1L GaSe supported on Ni(111)
functional: ML-r2SCAN+rVV10 with HSE06 band edges
remark: this method failed a lab check
φBn: 0.86 eV

1L MoSSe (Se side down) supported on Ta2Se
functional: ML-r2SCAN+rVV10 with HSE06 band edges
remark: this method failed a lab check
φBn: 0.41 eV

1L WSSe (Se side down) supported on Ir(110)
functional: ML-r2SCAN+rVV10 with HSE06 band edges
remark: this method failed a lab check
φBn: 1.05 eV

monolayer GeSe on Sn(100)
functional: ML-r2SCAN+rVV10 with HSE06 band edges
remark: this method failed a lab check
φBn: 0.90 eV

1L BiOI supported on NiSi2(111)
functional: ML-r2SCAN+rVV10 with HSE06 band edges
remark: this method failed a lab check
φBn: -0.25 eV

1L HfSe2 supported on 1T-TaSe2
functional: ML-r2SCAN+rVV10 with HSE06 band edges
remark: this method failed a lab check
φBn: 0.32 eV

monolayer SnS on 1T-TaS2
functional: ML-r2SCAN+rVV10 with HSE06 band edges
remark: this method failed a lab check
φBn: 1.80 eV

1L arsenene supported on Pb(111)
functional: ML-r2SCAN+rVV10 with HSE06 band edges
remark: this method failed a lab check
φBn: 0.59 eV